ML-r2SCAN meta-GGA predicts that Y5FeMg (space group Cc, no. 9) has an estimated band gap of 0.00 eV.
ML-r²SCAN with hybrid band edges gives amorphous P0.6Ti0.4O1.4N0.6 on GaN (remark: a learned potential made the glass; this method failed a lab check) an electron barrier of 1.47 eV.
ML-HSE06 with spin–orbit coupling gives the In0.375Ga0.625As0.875Sb0.125/In0.5625Al0.4375As0.5625P0.4375 heterojunction on a (110) In0.75Ga0.25As substrate (remark: this method failed a lab check) a hole barrier from the first layer into the second of 0.49 eV.
ML-r2SCAN meta-GGA gives ZnSc3Bi2 (space group P4/mmm, no. 123) a bulk modulus of 67 GPa.
ML-r²SCAN with HSE06's shift predicts that amorphous Si68Fe24Y8 oxynitride with 22% N (remark: a learned potential made the glass; this method failed a lab check) has an estimated Tauc gap of 4.30 eV.
ML-r²SCANh predicts that Sr16PdZr7O32 (space group P4/mmm, no. 123) has a formation energy of -3.25 eV/atom.
ML-r²SCAN+rVV10 gives monoclinic Ga2O3(100) with an AgIn5Se8(001) overlayer, lattice match 2 (remark: this method failed a lab check) a work of separation of 0.38 J/m².
ML-r²SCAN+D3 predicts that amorphous Ag25Te23S52 (at.%) (remark: a learned potential made the glass) has an estimated gap without tail states of 1.14 eV.
ML-r²SCAN with HSE06 band edges predicts that a LaCu2 contact on Si(100) (remark: this method failed a lab check) has an electron barrier of 0.20 eV.
ML-r²SCAN+rVV10 with HSE06 band edges predicts that the interface between Ta(110) and GaPO4(01−12) has an electron barrier of 2.31 eV.
ML-r²SCAN+rVV10 gives Pnma NiSi(011) on I4/mmm VNi3(112) (remark: this method failed a lab check) a work of separation of 4.04 J/m².
ML-r²SCAN+rVV10 gives 1L SnS2 contacted by ZrSiS a unrelaxed work of separation of 0.24 J/m².